ML-r2SCAN with HSE06 band edges predicts that the hydrogen interstitial in Sc2Se3 (space group C2/m, No. 12) (at the allowed chemical potentials that minimize its formation energy) (remark: further charges may be stable) has a ΔHf (EF = E_VBM + Eg/2) of 1.37 eV. ML-DFT (r2SCAN) predicts that K2TiTe3 (space group C2/c, No. 15) has a compression modulus of 17.6 GPa. ML-r2SCAN+D4 gives Pt2GaSe6 (space group P-31m, No. 162) a formation energy per atom of -0.38 eV per atom. ML-r2SCAN+rVV10 predicts that Cd8Te3Se2S3 (space group P-1, No. 2) has an effective mass of electrons of 0.130 m0. ML-DFT (r2SCAN) predicts that a dilute Ru solute in Hf (space group Im-3m) has a heat of solution with respect to the pure elemental solute of -0.26 eV. ML-r2SCAN+rVV10 gives Li2BiHCl6 (space group P1, No. 1) an effective mass of electrons of 1.80 m0. ML-DFT (r2SCAN) predicts that HfNb2Ag6 (space group P4/mmm) has a ρ(300 K) of 15.0 uOhm cm. ML-r2SCAN with hybrid band edges gives the gallium nitride/Ho0.7Mg0.3O1.35 interface (remark: a learned potential made the glass; this method failed a lab check; 4f levels left out) a ΔEc (Ho0.7Mg0.3O1.35 relative to GaN) of 1.25 eV.